Machine-learning estimates, not calculations

crystal & space group & case & functional & remark & result \\
\hline
SiC & P63mc & W migration by the interstitial mechanism, 4H, charge +3 & ML-r²SCAN & - & migration barrier 2.19 eV \\
HfO2 & Pca21 & W on Hf's site next to a vacancy of O & surrogate HSE & - & pairing energy ((W$_{Hf}$-V$_{O}$) (q = -2) formed from W$_{Hf}$ (q = -2) + V$_{O}$ (q = 0), positive means attraction) 1.58 eV \\
monoclinic ZrO2 & P21/c & interstitial Cl next to interstitial Zr & ML-predicted HSE & shallow levels aren't counted & (0/−1) thermodynamic transition level above the valence band edge 4.7 eV \\
theta-aluminum(III) oxide & - & substitutional Nb impurity at the Al site neighboring a substitutional Zn impurity at the Al site (NbAl–ZnAl) & ML-HSE & - & pairing energy (E$_{F}$ at the CBM, positive means attraction) -0.2 eV \\